Machine-learning estimates, not calculations

[ML-predicted HSE06] monoclinic hafnium oxide in P2₁/c, Li interstitial next to Li on the Hf site: binding energy (positive if they attract) (Fermi level at the conduction band's bottom) = 1.33 eV
[surrogate HSE06] monoclinic zirconia in P2₁/c, Sn on the Zr site next to Se on the O site: binding energy (positive if they attract) (Se_O(0) + Sn_Zr(0) → Se_O–Sn_Zr(0)) = 0.56 eV
[surrogate HSE06] theta-alumina, N interstitial next to Ni on the Al site: binding energy (positive if they attract) (Fermi level at mid-gap) = 0.28 eV
[ML-predicted HSE06] rhombohedral lanthanum aluminate in R3̄c, Mg on the La site next to Li on the La site: binding energy (positive if they attract) (between neutral defects) = 0.91 eV
[ML-predicted HSE06] β-Ga2O3 in C2/m, Nb on Ga's site next to Te on O's site: binding energy (positive if they attract) (between neutral defects) = 0.25 eV
[ML-HSE06] gallium nitride, N monovacancy next to F on the N site: binding energy (positive if they attract) (between neutral defects) = 0.84 eV
[ML-predicted HSE06] alpha-quartz silica in P3₂21, Y on the Si site next to Mg on the Si site: binding energy (positive if they attract) (Mg_Si(-1) + Y_Si(-1) → Mg_Si–Y_Si(-2)) = 0.15 eV
[ML-HSE06] α-quartz germanium dioxide, Y on the Ge site next to Sn on the Ge site: binding energy (positive if they attract) (between neutral defects) = 0.2 eV
[surrogate HSE06] germanium, substitutional Mn impurity next to a substitutional C impurity: binding energy (positive if they attract) (C_Ge(0) + Mn_Ge(-1) → C_Ge–Mn_Ge(-1)) = 0.49 eV
[ML-estimated HSE06] wurtzite AlN in P63mc, Y on Al's site next to Zn on Al's site: binding energy (positive if they attract) (Y_Al(0) + Zn_Al(-1) → Y_Al–Zn_Al(-1)) = 0.05 eV
[estimated HSE06] 4H-silicon carbide in P6₃mc, O on the C site next to In on the Si site: binding energy (positive if they attract) (between neutral defects) = 3.57 eV
[surrogate HSE06] h-boron nitride in P6₃/mmc, Zr on the B site next to In on the B site: binding energy (positive if they attract) (Fermi level at the conduction band's bottom) = 0.43 eV
[ML-HSE06] 2H-molybdenum disulfide in P6₃/mmc, Se on the S site next to F on the S site: binding energy (positive if they attract) (Fermi level at the valence band's top) = 0.03 eV
[ML-HSE06] zinc telluride, La on the Zn site next to F on the Te site: binding energy (positive if they attract) (F_Te(-1) + La_Zn(+1) + e⁻ → F_Te–La_Zn(-1)) = 1.29 eV
[ML-predicted HSE06] IGZO in P2/m, Na on the Zn site next to Li on the Zn site, ordered alloy: binding energy (positive if they attract) (Fermi level at the valence band's top) = 0.62 eV
[surrogate HSE06] HZO in Pc, O self-interstitial next to Mg on the Hf site, ordered alloy: binding energy (positive if they attract) (between neutral defects) = 1.7 eV